Surrogate-model predictions

PaN(100)/SnF3(110) by surrogate r²SCAN+rVV10 (remark: this method failed a lab check: work of separation) -> work of separation 2.61 J/m²
orthorhombic SrZrO3(001)/XeF4(10-2) by surrogate r²SCAN+rVV10 -> work of separation 2.81 J/m²